{"compound": "ZrTi3Cu2", "space_group": "P4mm", "method": "ML-DFT (r2SCAN)", "optical reflectivity R at 550 nm [%]": 61.4}
{"compound": "Ti2NiSn5", "space_group": "Pbam", "method": "ML-DFT (r2SCAN)", "optical reflectivity R at 550 nm [%]": 53.7}
{"compound": "SrCu2Sn4Rh4", "space_group": "I4/mmm", "method": "ML-DFT (r2SCAN)", "optical reflectivity R at 550 nm [%]": 49.3}
{"compound": "Hf3ScC4", "space_group": "Ibam, #72", "method": "ML-DFT (r2SCAN)", "optical reflectivity R at 550 nm [%]": 44.7}
{"compound": "Ga4AuMn3La2", "space_group": "P-4m2, #115", "method": "ML-DFT (r2SCAN)", "optical reflectivity R at 550 nm [%]": 53.9}
{"compound": "TiInCu25Si3Au6", "space_group": "R-3m, #166", "method": "ML-DFT (r2SCAN)", "optical reflectivity R at 550 nm [%]": 64.3}
{"compound": "Rb3Te9Mo4Pd6", "space_group": "I4/mmm, #139", "method": "ML-r2SCAN+rVV10", "optical reflectivity R at 550 nm [%]": 40.7}
{"compound": "CoSc3C3", "space_group": "C2/m, #12", "method": "ML-DFT (r2SCAN)", "optical reflectivity R at 550 nm [%]": 41.3}